Properties predicted by machine learning for known or invented materials.

ML-HSE06 gives the (010) surface of BiCrSe3 (space group Cmc21) (from the bulk band edges) an ionization energy of 5.52 eV.
ML-HSE06 predicts that RbBH4 (100) (space group P42/nmc) (from the bulk band edges) has an ionization energy of 7.77 eV.
ML-r2SCAN+U predicts that Mn2P2S7 (110) (space group C2/m) (from the bulk band edges) has an ionization energy of 5.91 eV.
ML-HSE06 predicts that RbBi3Ir4S5 (10-1) (space group P21) (from the bulk band edges) has an ionization energy of 4.46 eV.
ML-HSE06 predicts that the (11-1) surface of Ba(YF4)2 (space group C2/m) (from the bulk band edges) has an ionization energy of 10.05 eV.
ML-HSE06 gives the (113) surface of CsCd4As3 (space group P4/mmm) (from the bulk band edges) an ionization energy of 3.97 eV.
ML-r2SCAN gives the (011) surface of NiWO3F2 (space group Ibam) (from the bulk band edges) an ionization energy of 8.28 eV.
ML-r2SCAN predicts that antiperovskite Sr3GeO (001) (space group Pnma) (from the bulk band edges) has an ionization energy of 1.76 eV.
ML-HSE06 gives As2O2S (100) (space group Pnma) (from the bulk band edges) an ionization energy of 6.16 eV.
ML-r2SCAN+U gives Ca9GeTe3Mo3O25 (010) (space group Pban) (from the bulk band edges) an ionization energy of 5.61 eV.
ML-HSE06 gives Fe2TiO5 (010) (space group C2/m) (from the bulk band edges) an ionization energy of 7.28 eV.
ML-r2SCAN predicts that Li4GaBi2RuO9 (110) (space group C2) (from the bulk band edges) has an ionization energy of 4.76 eV.
ML-r2SCAN gives the (11-22) surface of Sr5As3H (space group P63/mcm) (from the bulk band edges) an ionization energy of 3.16 eV.
ML-HSE06 gives K2Li2IrO4 (10-2) (space group P21/c) (from the bulk band edges) an ionization energy of 3.49 eV.
ML-HSE06 gives Ac2HfVN5 (010) (space group Cmc21) (from the bulk band edges) an ionization energy of 5.19 eV.
ML-HSE06 predicts that the (10-11) surface of MgCdO2 (space group R-3m) (from the bulk band edges) has an ionization energy of 5.84 eV.
ML-HSE06 predicts that Mg3MoO3 (001) (space group Cmcm) (from the bulk band edges) has an ionization energy of 3.46 eV.
ML-r2SCAN+rVV10 predicts that the (11-1) surface of BaSr2Gd3Cu3Se6S3 (space group C2/c) (from the bulk band edges) has an ionization energy of 4.83 eV.
ML-r2SCAN+rVV10 gives CsDy2CuSe4 (130) (space group Cmcm) (from the bulk band edges) (remark: 4f levels left out) an ionization energy of 4.20 eV.
ML-HSE06 gives the (100) surface of Sr10MgSc6O20 (space group P4/nnc) (from the bulk band edges) an ionization energy of 4.57 eV.
ML-HSE06 gives B5C6N5 (010) (space group Cc) (from the bulk band edges) an ionization energy of 5.77 eV.
ML-HSE06 gives Ca8CrGe7O24 (02-1) (space group P-1) (from the bulk band edges) an ionization energy of 7.19 eV.
ML-r2SCAN+rVV10 gives Ca9As2Se6 (131) (space group Cmcm) (from the bulk band edges) an ionization energy of 3.61 eV.
ML-r2SCAN predicts that the (111) surface plane of PbHoO(AsO4) (space group C2/m) (from the bulk band edges) (remark: 4f levels left out) has an ionization energy of 6.58 eV.